Within ML-r²SCAN+rVV10, triclinic C$_{12}$H$_{11}$CuIN$_{3}$O (space group No. 2) is found to have a shear elastic modulus of 5.8 GPa.
Within ML-r²SCAN, Al2Zn21Fe7Cu7Ag (space group Pm) is found to have a shear elastic modulus of 48.0 GPa.